None of the values below was calculated or measured; each is a machine-learned estimate of what the named method would yield. Some random noise has been added.

The short answer is that the ML-predicted r2SCAN energy of segregation (dopant at the optimal interface site minus dopant in the semiconductor) for the Ni_i defect at the plane of contact between Sc0.9Al0.1O1.5 and Si (100) (remark: an idealized interface; a learned potential made the glass) is 0.2 eV.
Checked the ML-predicted HSE06 binding energy E_b for neutral defects (> 0 is attractive) for Ti on the Ca site neighboring vanadium on the Ca site in cubic CaF₂ and got 0.8 eV.
Here the relaxed work of separation (impurity left on the energetically preferred surface) for an interface holding H at an areal density of 7.1 nm^-2 between Pt (111) and SrF2 (110) (fluorite type) (remark: this method failed a lab check: a work of adhesion's change between two substrates) is given by ML-predicted r2SCAN+rVV10 as about 0.6 J/m².
At the ML-predicted r2SCAN level, the segregation energy for the Zn interstitial at the interface that SiGe (110) forms with Sc (hcp) (remark: an idealized interface) is -2.80 eV.
Using ML-predicted HSE06, we find that the binding energy (positive if they attract) (between neutral defects) for a fluorine–platinum defect pair (F_N–Pt_B) in c-boron nitride is 1.77 eV.
The ML-predicted r2SCAN+rVV10 number for the relaxed work of separation of LaScO3 (100) (orthorhombic perovskite type) coated with NiAl (110), with H at 9.8 atoms per nm² at the boundary (remark: this method failed a lab check: a work of adhesion's change between two substrates) is about 1.4 J/m².
